{"formula": "Ca4ZrN4", "sg": "Cmcm, no. 63", "xc": "ML-HSE", "predicted energy band gap [eV]": 2.2}
{"formula": "Lu(SeO3)F", "sg": "P21/m, no. 11", "case": "N incorporated on the O sublattice (N_O)", "xc": "ML-HSE", "remark": "further charges may be stable", "(1-/0) level relative to the valence band maximum [eV]": 2.4}